Approximate values from a learned model for materials that may not exist.

According to ML-r2SCAN, quasi-harmonic to first order, ScTa6Ge (#210) has a mean linear thermal expansion at 300 K by r2SCAN of 7 10⁻⁶/K.
At the ML-r2SCAN+rVV10 level, a RuAl(110)/TaN(11−20) (ε-TaN type) stack (remark: this method failed a lab check) shows a work of separation of 2.9 J/m².
According to ML-DFT (LDA), the (110) surface of GaN (F-43m) has an ionization energy of 6.0 eV.
According to an ML model of a dielectric-dependent hybrid + SOC, a β-(Al0.375Ga0.625)2O3/β-Al0.25In0.25Ga1.5O3 heterostructure, (−201) orientation, at the in-plane lattice constant of β-Al0.75Ga1.25O3 (remark: this method failed a lab check) has an electron barrier from the first layer into the second of -0.5 eV.
According to ML-DFT-r2SCAN, the (331) surface of Co5Pd10Cu16 (F-43m) has a surface energy of 1.7 J/m2.
According to ML-DFT-PBEsol, Sr2DyO3 (#139) has a shear modulus of 71 GPa.
At the ML-HSE06 + SOC level, a GaAsP (P fraction 0.75)/Al0.5Ga0.5As0.75P0.25 heterostructure, (110) orientation, at the in-plane lattice constant of AlAs0.1875P0.8125 (remark: this method failed a lab check) shows a hole barrier from the first layer into the second of -0.1 eV.
According to ML-DFT-r2SCAN, amorphous gallium silicon oxide (Si/(Ga+Si) = 0.2) (remark: a learned potential made the glass) has a static dielectric constant of 9.
According to ML-r2SCAN+rVV10, monolayer BiOBr on Ta(110) has a unrelaxed work of separation of 0.6 J/m².
According to ML-r2SCAN+rVV10 with HSE06 band edges, Ni(111) on ZnTiO3(0001) (ilmenite structure) has an electron barrier of 2.1 eV.
According to ML-r2SCAN+rVV10, amorphous In–Se (27 at.% In and 73 at.% Se) (remark: a learned potential made the glass) has a density of 5.1 g/cm³.
According to ML-r2SCAN with hybrid band edges, a-Si0.6Zr0.4O2/GaSb (remark: a learned potential made the glass; this method failed a lab check) has an electron barrier of 2.9 eV.